A fitted model's guesses for real and hypothetical materials.

When the InₓAl₁₋ₓN (x = 0.25)/AlₓGa₁₋ₓN (x = 0.75) interface, coherently strained to (0001)-oriented GaN is calculated with ML-HSE06 + SOC (remark: this method failed a lab check), the E_v(In₀.₂₅Al₀.₇₅N) - E_v(Al₀.₇₅Ga₀.₂₅N) is 0.24 eV.
We ran ML-HSE06 + SOC on the AlₓGa₁₋ₓAs (x = 0.0625)/Al₀.₈₁₂₅Ga₀.₁₈₇₅As₀.₅₆₂₅P₀.₄₃₇₅ interface, coherently strained to (001)-oriented GaAs (remark: this method failed a lab check) and found that its E_v(Al₀.₀₆₂₅Ga₀.₉₃₇₅As) - E_v(Al₀.₈₁₂₅Ga₀.₁₈₇₅As₀.₅₆₂₅P₀.₄₃₇₅) is 0.59 eV.
We ran ML-HSE06 + SOC on the Al₀.₁₂₅Ga₀.₈₇₅As₀.₅₆₂₅P₀.₄₃₇₅/Zn₀.₁₈₇₅Mg₀.₈₁₂₅S₀.₅₆₂₅Se₀.₄₃₇₅ interface, coherently strained to (001)-oriented AlP (remark: this method failed a lab check) and found that its E_v(Al₀.₁₂₅Ga₀.₈₇₅As₀.₅₆₂₅P₀.₄₃₇₅) - E_v(Zn₀.₁₈₇₅Mg₀.₈₁₂₅S₀.₅₆₂₅Se₀.₄₃₇₅) is 1.69 eV.
When the AlₓGa₁₋ₓP (x = 0.25)/GaP₁₋ₓSbₓ (x = 0.375) interface, coherently strained to (001)-oriented GaP is calculated with ML-HSE06 + SOC (remark: this method failed a lab check), the E_v(Al₀.₂₅Ga₀.₇₅P) - E_v(GaP₀.₆₂₅Sb₀.₃₇₅) is -1.23 eV.
We ran ML-HSE06 + SOC on the InₓGa₁₋ₓAs (x = 0.9375)/InₓGa₁₋ₓAs (x = 0.125) interface, coherently strained to (001)-oriented GaAs (remark: this method failed a lab check) and found that its E_v(In₀.₉₃₇₅Ga₀.₀₆₂₅As) - E_v(In₀.₁₂₅Ga₀.₈₇₅As) is 0.27 eV.
We ran ML-HSE06 + SOC on the InₓGa₁₋ₓAs (x = 0.625)/AlₓGa₁₋ₓSb (x = 0.6875) interface, coherently strained to (001)-oriented GaSb (remark: this method failed a lab check) and found that its E_v(In₀.₆₂₅Ga₀.₃₇₅As) - E_v(Al₀.₆₈₇₅Ga₀.₃₁₂₅Sb) is -0.17 eV.
When the Mg₀.₀₆₂₅Cd₀.₀₆₂₅Zn₀.₈₇₅O/InₓAl₁₋ₓN (x = 0.25) interface, coherently strained to (0001)-oriented Cd₀.₁₈₇₅Zn₀.₈₁₂₅O is calculated with ML-HSE06 + SOC (remark: this method failed a lab check), the E_v(Mg₀.₀₆₂₅Cd₀.₀₆₂₅Zn₀.₈₇₅O) - E_v(In₀.₂₅Al₀.₇₅N) is 0.18 eV.
We ran ML-HSE06 + SOC on the MgₓZn₁₋ₓO (x = 0.375)/In₀.₃₁₂₅Al₀.₁₈₇₅Ga₀.₅N interface, coherently strained to (0001)-oriented GaN (remark: this method failed a lab check) and found that its E_v(Mg₀.₃₇₅Zn₀.₆₂₅O) - E_v(In₀.₃₁₂₅Al₀.₁₈₇₅Ga₀.₅N) is -0.43 eV.
When the InₓGa₁₋ₓAs (x = 0.5625)/In₀.₈₇₅Ga₀.₁₂₅As₀.₃₇₅P₀.₆₂₅ interface, coherently strained to (001)-oriented InP is calculated with ML-HSE06 + SOC (remark: this method failed a lab check), the E_v(In₀.₅₆₂₅Ga₀.₄₃₇₅As) - E_v(In₀.₈₇₅Ga₀.₁₂₅As₀.₃₇₅P₀.₆₂₅) is 0.24 eV.
When the MgS₁₋ₓSeₓ (x = 0.8125)/AlSb interface, coherently strained to (001)-oriented InP is calculated with ML-HSE06 + SOC (remark: this method failed a lab check), the E_v(MgS₀.₁₈₇₅Se₀.₈₁₂₅) - E_v(AlSb) is -2.45 eV.
We ran ML-HSE06 + SOC on the Si₁₋ₓGeₓ (x = 0.21875)/Si interface, coherently strained to (001)-oriented GaAs (remark: this method failed a lab check) and found that its E_v(Si₀.₇₈₁₂₅Ge₀.₂₁₈₇₅) - E_v(Si) is 0.11 eV.
We ran ML-HSE06 + SOC on Cd0.125Zn0.875O/In0.125Ga0.875N on GaN(0001) (remark: this method failed a lab check) and found that its E_v(Cd₀.₁₂₅Zn₀.₈₇₅O) - E_v(In₀.₁₂₅Ga₀.₈₇₅N) is 0.03 eV.
When the In₀.₁₈₇₅Ga₀.₈₁₂₅As₀.₁₂₅Sb₀.₈₇₅/Al₀.₀₆₂₅Ga₀.₉₃₇₅As₀.₀₆₂₅Sb₀.₉₃₇₅ interface, coherently strained to (001)-oriented InP is calculated with ML-HSE06 + SOC (remark: this method failed a lab check), the E_v(In₀.₁₈₇₅Ga₀.₈₁₂₅As₀.₁₂₅Sb₀.₈₇₅) - E_v(Al₀.₀₆₂₅Ga₀.₉₃₇₅As₀.₀₆₂₅Sb₀.₉₃₇₅) is 0.05 eV.
When the GaSb/InₓAl₁₋ₓAs (x = 0.5625) interface, coherently strained to (001)-oriented InP is calculated with ML-HSE06 + SOC (remark: this method failed a lab check), the E_v(GaSb) - E_v(In₀.₅₆₂₅Al₀.₄₃₇₅As) is 1.10 eV.
We ran ML-HSE06 + SOC on InAs/In0.8125Ga0.1875As on GaSb(001) (remark: this method failed a lab check) and found that its E_v(InAs) - E_v(In₀.₈₁₂₅Ga₀.₁₈₇₅As) is -0.06 eV.
We ran ML-HSE06 + SOC on the HgₓCd₁₋ₓS (x = 0.4375)/GaAs interface, coherently strained to (001)-oriented InP (remark: this method failed a lab check) and found that its E_v(Hg₀.₄₃₇₅Cd₀.₅₆₂₅S) - E_v(GaAs) is -1.06 eV.
When the Al₀.₆₈₇₅Ga₀.₃₁₂₅As₀.₈₇₅Sb₀.₁₂₅/GaAs₁₋ₓPₓ (x = 0.375) interface, coherently strained to (001)-oriented InP is calculated with ML-HSE06 + SOC (remark: this method failed a lab check), the E_v(Al₀.₆₈₇₅Ga₀.₃₁₂₅As₀.₈₇₅Sb₀.₁₂₅) - E_v(GaAs₀.₆₂₅P₀.₃₇₅) is -0.22 eV.
We ran ML-HSE06 + SOC on the In₀.₁₈₇₅Al₀.₃₇₅Ga₀.₄₃₇₅As/In₀.₃₇₅Ga₀.₆₂₅As₀.₅₆₂₅P₀.₄₃₇₅ interface, coherently strained to (110)-oriented In₀.₁₈₇₅Al₀.₈₁₂₅As (remark: this method failed a lab check) and found that its E_v(In₀.₁₈₇₅Al₀.₃₇₅Ga₀.₄₃₇₅As) - E_v(In₀.₃₇₅Ga₀.₆₂₅As₀.₅₆₂₅P₀.₄₃₇₅) is -0.03 eV.
We ran ML-HSE06 + SOC on In0.625Al0.375P/In0.4375Ga0.5625As on InP(001) (remark: this method failed a lab check) and found that its E_v(In₀.₆₂₅Al₀.₃₇₅P) - E_v(In₀.₄₃₇₅Ga₀.₅₆₂₅As) is -0.52 eV.
We ran ML-HSE06 + SOC on the AlₓGa₁₋ₓP (x = 0.25)/ZnₓMg₁₋ₓSe (x = 0.875) interface, coherently strained to (110)-oriented GaAs (remark: this method failed a lab check) and found that its E_v(Al₀.₂₅Ga₀.₇₅P) - E_v(Zn₀.₈₇₅Mg₀.₁₂₅Se) is 0.59 eV.
When the Al₀.₀₆₂₅Ga₀.₉₃₇₅As₀.₃₁₂₅P₀.₆₈₇₅/In₀.₁₂₅Ga₀.₈₇₅As₀.₉₃₇₅P₀.₀₆₂₅ interface, coherently strained to (110)-oriented Ge is calculated with ML-HSE06 + SOC (remark: this method failed a lab check), the E_v(Al₀.₀₆₂₅Ga₀.₉₃₇₅As₀.₃₁₂₅P₀.₆₈₇₅) - E_v(In₀.₁₂₅Ga₀.₈₇₅As₀.₉₃₇₅P₀.₀₆₂₅) is -0.29 eV.
We ran ML-HSE06 + SOC on the ZnₓCd₁₋ₓSe (x = 0.6875)/Hg₀.₁₈₇₅Zn₀.₅₆₂₅Mg₀.₂₅Se interface, coherently strained to (001)-oriented GaAs (remark: this method failed a lab check) and found that its E_v(Zn₀.₆₈₇₅Cd₀.₃₁₂₅Se) - E_v(Hg₀.₁₈₇₅Zn₀.₅₆₂₅Mg₀.₂₅Se) is 0.05 eV.
We ran ML-HSE06 + SOC on Ge/Zn0.1875Cd0.3125Mg0.5S on In0.125Ga0.875As(001) (remark: this method failed a lab check) and found that its E_v(Ge) - E_v(Zn₀.₁₈₇₅Cd₀.₃₁₂₅Mg₀.₅S) is 2.38 eV.
We ran ML-HSE06 + SOC on the Ge/Zn₀.₉₃₇₅Mg₀.₀₆₂₅S₀.₃₁₂₅Se₀.₆₈₇₅ interface, coherently strained to (110)-oriented GaAs (remark: this method failed a lab check) and found that its E_v(Ge) - E_v(Zn₀.₉₃₇₅Mg₀.₀₆₂₅S₀.₃₁₂₅Se₀.₆₈₇₅) is 1.75 eV.
We ran ML-HSE06 + SOC on the AlSb/In₀.₄₃₇₅Al₀.₃₇₅Ga₀.₁₈₇₅As₀.₇₅Sb₀.₂₅ interface, coherently strained to (001)-oriented InP₀.₆₈₇₅Sb₀.₃₁₂₅ (remark: this method failed a lab check) and found that its E_v(AlSb) - E_v(In₀.₄₃₇₅Al₀.₃₇₅Ga₀.₁₈₇₅As₀.₇₅Sb₀.₂₅) is 0.10 eV.
We ran ML-HSE06 + SOC on GaAs0.875Sb0.125/In0.4375Al0.5625As0.9375Sb0.0625 on InP(001) (remark: this method failed a lab check) and found that its E_v(GaAs₀.₈₇₅Sb₀.₁₂₅) - E_v(In₀.₄₃₇₅Al₀.₅₆₂₅As₀.₉₃₇₅Sb₀.₀₆₂₅) is 0.46 eV.
When the InₓAl₁₋ₓP (x = 0.5625)/AlₓGa₁₋ₓP (x = 0.5625) interface, coherently strained to (110)-oriented GaAs is calculated with ML-HSE06 + SOC (remark: this method failed a lab check), the E_v(In₀.₅₆₂₅Al₀.₄₃₇₅P) - E_v(Al₀.₅₆₂₅Ga₀.₄₃₇₅P) is -0.01 eV.
When the In₀.₆₈₇₅Ga₀.₃₁₂₅As₀.₁₈₇₅P₀.₈₁₂₅/Hg₀.₂₅Zn₀.₄₃₇₅Cd₀.₃₁₂₅S interface, coherently strained to (001)-oriented ZnSe is calculated with ML-HSE06 + SOC (remark: this method failed a lab check), the E_v(In₀.₆₈₇₅Ga₀.₃₁₂₅As₀.₁₈₇₅P₀.₈₁₂₅) - E_v(Hg₀.₂₅Zn₀.₄₃₇₅Cd₀.₃₁₂₅S) is 0.93 eV.
We ran ML-HSE06 + SOC on In0.875Ga0.125As0.8125P0.1875/Al0.625Ga0.375As0.5625Sb0.4375 on InP(001) (remark: this method failed a lab check) and found that its E_v(In₀.₈₇₅Ga₀.₁₂₅As₀.₈₁₂₅P₀.₁₈₇₅) - E_v(Al₀.₆₂₅Ga₀.₃₇₅As₀.₅₆₂₅Sb₀.₄₃₇₅) is -0.08 eV.
We ran ML-HSE06 + SOC on the CdS₀.₂₅Se₀.₅₆₂₅Te₀.₁₈₇₅/InAs interface, coherently strained to (001)-oriented GaSb (remark: this method failed a lab check) and found that its E_v(CdS₀.₂₅Se₀.₅₆₂₅Te₀.₁₈₇₅) - E_v(InAs) is -0.59 eV.
We ran ML-HSE06 + SOC on In0.1875Al0.0625Ga0.75Sb/AlP0.3125Sb0.6875 on InP(110) (remark: this method failed a lab check) and found that its E_v(In₀.₁₈₇₅Al₀.₀₆₂₅Ga₀.₇₅Sb) - E_v(AlP₀.₃₁₂₅Sb₀.₆₈₇₅) is 0.88 eV.
We ran ML-HSE06 + SOC on GaAs/In0.125Al0.3125Ga0.5625P on GaAs(110) (remark: this method failed a lab check) and found that its E_v(GaAs) - E_v(In₀.₁₂₅Al₀.₃₁₂₅Ga₀.₅₆₂₅P) is 0.54 eV.